Machine-learning estimates, not calculations

Within surrogate r2SCAN+rVV10, copper germanide (100) (Pmmn) on dimolybdenum nitride (101) (I41/amd) is found to have a work of separation (WoS) of 3.84 J/m².
Within surrogate r2SCAN+rVV10, LaZn(110) (Pm-3m) on LuRh2(100) (Fd-3m) is found to have a work of separation (WoS) of 3.26 J/m².
Within surrogate r2SCAN+rVV10, Na(110) on Mo2C(101) (ζ-Fe2N structure) (remark: this method has passed no lab check, and failed one on pairs that react) is found to have an interfacial cleavage energy of 1.42 J/m².
Within surrogate r2SCAN+rVV10, iridium oxide (101) (P42/mnm) on indium monotelluride (100) (Fm-3m) is found to have a work of separation (WoS) of 1.39 J/m².
Within surrogate r2SCAN+rVV10, Zr3O(11-23) (R-3c) on ruthenium diboride (100) (Pmmn) is found to have a work of separation (WoS) of 4.26 J/m².
Within surrogate r2SCAN+rVV10, P42/mnm IrO2(101) on P63/mmc Os(0001) is found to have a work of separation (WoS) of 3.36 J/m².
Within surrogate r2SCAN+rVV10, YNi2(110) (Fd-3m) on zinc tin arsenide (110) (I-42d) (remark: this method failed a lab check: work of separation) is found to have a work of separation (WoS) of 2.49 J/m².
Within surrogate r2SCAN+rVV10, Sb2Te(0001) (P-3m1) on cesium oxide (0001) (R-3m) (remark: this method failed a lab check: work of separation) is found to have a work of separation (WoS) of 0.39 J/m².
Within surrogate r2SCAN+rVV10, Pm-3m Sr3SnO(100) on P63/mmc Mg(0001) is found to have a work of separation (WoS) of 1.01 J/m².
carbon(0001) (P63/mmc) on XeF3(10-1) (P21/c) was studied in surrogate r2SCAN+rVV10 (remark: this method failed a lab check: work of separation), where its work of separation (WoS) equals 0.19 J/m².
Within surrogate r2SCAN+rVV10, dysprosium oxytelluride (103) (I4/mmm) on germanium telluride (11-20) (R3m) is found to have a work of separation (WoS) of 0.56 J/m².
Pnma Fe3C(010) on Pnma NiGe(001) was studied in surrogate r2SCAN+rVV10, where its work of separation (WoS) equals 3.34 J/m².
AgMg(110) on Ti-ended TiB2(0001) (aluminium diboride structure) was studied in surrogate r2SCAN+rVV10 (remark: this method has passed no lab check, and failed one on pairs that react), where its interfacial cleavage energy equals 3.2 J/m².
barium stannate (100) (Pm-3m) on magnesium silicon arsenide (101) (I-42d) was studied in surrogate r2SCAN+rVV10, where its work of separation (WoS) equals 1.6 J/m².
aluminum(110) (Fm-3m) on NdCd(100) (Pm-3m) was studied in surrogate r2SCAN+rVV10, where its work of separation (WoS) equals 2.29 J/m².
Within surrogate r2SCAN+rVV10, Fd-3m YNi2(100) on Pm-3m YAg(100) is found to have a work of separation (WoS) of 3.08 J/m².
AlInAs2(001) (P-4m2) [zincblende (100)] on germanium(110) (Fd-3m) was studied in surrogate r2SCAN+rVV10, where its work of separation (WoS) equals 1.38 J/m².
Within surrogate r2SCAN+rVV10, molybdenum monocarbide (10-10) (P-6m2) on lanthanum nitride (100) (Fm-3m) (remark: this method failed a lab check: work of separation) is found to have a work of separation (WoS) of 1.73 J/m².
CaCd2As2(0001) (P-3m1) on gallium oxide (0001) (R-3c) was studied in surrogate r2SCAN+rVV10, where its work of separation (WoS) equals 1.05 J/m².
Within surrogate r2SCAN+rVV10, zinc sulfide (110) (F-43m) on CaCd2As2(0001) (P-3m1) is found to have a work of separation (WoS) of 0.57 J/m².
Ti5Si4(001) (P41212) on rubidium sulfide (111) (Fm-3m) was studied in surrogate r2SCAN+rVV10 (remark: this method failed a lab check: work of separation), where its work of separation (WoS) equals 0.92 J/m².
CoGa(110) (Pm-3m) on Hf5Ge3(10-10) (P63/mcm) was studied in surrogate r2SCAN+rVV10, where its work of separation (WoS) equals 3.82 J/m².
Within surrogate r2SCAN+rVV10, aluminum(100) (Fm-3m) on HfIr3(100) (Pm-3m) is found to have a work of separation (WoS) of 6.78 J/m².
Within surrogate r2SCAN+rVV10, lithium cobalt oxide (0001) (R-3m) on RbTbSe2(10-14) (R-3m) is found to have a work of separation (WoS) of 0.86 J/m².